Estimates from a network trained on simulations (not first-principles results).

- TbCu4Pt5 intermetallic [C2]: ML-r²SCAN formation energy from the elements -0.48 eV atom⁻¹
- amorphous Bi37Si63: ML-r²SCAN (remark: a learned potential made the glass) static relative permittivity 20.8
- interface of GaAs0.1875Sb0.8125 with AlAs grown on InP(001): ML-HSE06 with spin–orbit coupling (remark: this method failed a lab check) conduction-band edge of AlAs above that of GaAs0.1875Sb0.8125 -0.15 eV
- interface of AlP with AlAs0.3125P0.6875 grown on GaAs(001): ML-HSE06 with spin–orbit coupling (remark: this method failed a lab check) conduction-band edge of AlAs0.3125P0.6875 above that of AlP 0.12 eV